Machine-learning estimates, not calculations

Pm-3m SrHg(100) on P4/nmm LaCuOSe(100) by surrogate r2SCAN+rVV10 (remark: this method failed a lab check: work of separation) -> interfacial work of separation 1.18 J/m^2
NbAs (103) grown on Sr (10-11) by surrogate r2SCAN+rVV10 -> interfacial work of separation 1.79 J/m^2
B-terminated MoB2 (0001) (rhombohedral MoB2 structure)–Sr (001) interface by surrogate r2SCAN+rVV10 (remark: this method has passed no lab check, and failed one on pairs that react) -> interfacial work of separation 2.63 J/m^2
ZrGe (110) grown on TiNb3O6 (10-11) by surrogate r2SCAN+rVV10 (remark: this method failed a lab check: work of separation) -> interfacial work of separation 1.43 J/m^2
LaRu2 (111) grown on WB2 (0001) by surrogate r2SCAN+rVV10 -> interfacial work of separation 4.15 J/m^2
Ni2Si (101) (Co2Si structure)–Ca (111) interface by surrogate r2SCAN+rVV10 (remark: this method has passed no lab check, and failed one on pairs that react) -> interfacial work of separation 2.55 J/m^2
BiAlO3 (11-20) grown on Ge2As2Te5 (0001) by surrogate r2SCAN+rVV10 -> interfacial work of separation 0.33 J/m^2
CuAu (110) grown on NiGe (011) by surrogate r2SCAN+rVV10 -> interfacial work of separation 2.36 J/m^2